the rubidium praseodymium sulfide RbPrS2 (space group P63/mmc) was studied in ML-r2SCAN+rVV10, where its mean electron effective mass equals 0.6 electron masses.
CsSb3O6 (space group P-62m) was studied in ML-r2SCAN+rVV10, where its bulk modulus equals 49 GPa.
Ni3Sb on SiGe(001) was studied in ML-r2SCAN with HSE06 band edges (remark: this method failed a lab check), where its electron barrier equals 0.7 eV.
Ba2Fe(HN)2 (space group Ibam) was studied in ML-r²SCAN, where its mean electron effective mass equals 1.5 electron masses.
The (105) surface of RaMn2P2 (space group I4/mmm) was studied in ML-r²SCAN, where its surface energy equals 0.8 J/m².
Within ML-r²SCAN, the lutetium bismuth tantalum oxide LuBi3Ta12O36 (space group Cm) is found to have a predicted band gap of 3.6 eV.
A neutral O monovacancy (V_{O}) in Hf3SnO2(PO4)4 (space group C2/m) (O-rich) was studied in ML-r²SCAN, where its formation energy equals 4.0 eV.
Interstitial N in Al2ScN3 (space group Cmc21) was studied in ML-r2SCAN with HSE06 band edges (remark: further charges may be stable), where its transition level above valence band (+1/0) equals 1.4 eV.
HfSc3N4 (space group Cmmm) was studied in ML-HSE, where its predicted band gap equals 0.0 eV.
the barium lanthanum oxide Ba2La2O5 (space group P21/c) was studied in ML-r²SCAN, where its electronic permittivity by r2SCAN equals 4.1.
Within ML-r²SCAN, the (001) facet of intermetallic Y2RuGa (space group P4/mmm) is found to have a surface energy of 1.2 J/m².
A Nb monovacancy (V_{Nb}) in aluminum niobium oxide Al7Nb3O18 (space group P1) was studied in ML-HSE (remark: further charges may be stable), where its transition level above valence band (+1/0) equals 1.0 eV.